# Output of a DFT surrogate for materials that may not exist

Formula, Functional, Remark, Result
non-crystalline Ge62As38, ML-r²SCAN+D3, a learned potential made the glass, estimated bandgap energy with band tails omitted 1.30 eV
amorphous Ge35Sb3Se62, ML-HSE06, a learned potential made the glass, estimated bandgap energy with band tails omitted 2.08 eV
non-crystalline 87.6SiO2·12.4Ta2O5, ML-r²SCAN, a learned potential made the glass, estimated Eg including tail states 4.30 eV
non-crystalline 48.1Al2O3·37La2O3·14.8SiO2, ML-r²SCAN, a learned potential made the glass, estimated Eg including tail states 4.18 eV
amorphous Sb22S40As38, ML-r²SCAN+D3, a learned potential made the glass, estimated bandgap energy with band tails omitted 1.60 eV
non-crystalline Ga6Si41Te53, ML-HSE06, a learned potential made the glass, estimated bandgap energy with band tails omitted 1.77 eV
amorphous Ga17S83, ML-r²SCAN+D3, a learned potential made the glass, estimated bandgap energy with band tails omitted 1.69 eV
non-crystalline Ge11Si8Te20Se61, ML-r²SCAN+D3, a learned potential made the glass, estimated bandgap energy with band tails omitted 1.49 eV
non-crystalline Si0.74Ta0.2Ti0.06O1.476N0.416, ML-HSE06, a learned potential made the glass, estimated Eg including tail states 3.40 eV
non-crystalline Ga12Ge16As35S37, ML-r²SCAN+D3, a learned potential made the glass, estimated bandgap energy with band tails omitted 1.60 eV
non-crystalline Ge35Si8As12S45, ML-r²SCAN+D3, a learned potential made the glass, estimated bandgap energy with band tails omitted 1.67 eV
amorphous Si42Y34La24 oxide, ML-HSE06, a learned potential made the glass, estimated Eg including tail states 5.65 eV
amorphous Si54Sr33Ta13 oxide, ML-r²SCAN, a learned potential made the glass, estimated Eg including tail states 4.15 eV
amorphous Ge35Sb9S35Se21, ML-HSE06, a learned potential made the glass, estimated bandgap energy with band tails omitted 2.18 eV
non-crystalline 61.4SiO2·20.5Sc2O3·18.1MgO, ML-r²SCAN, a learned potential made the glass, estimated Eg including tail states 4.30 eV
non-crystalline 59.3SiO2·34.9MgO·5.8Ta2O5, ML-HSE06, a learned potential made the glass, estimated Eg including tail states 5.29 eV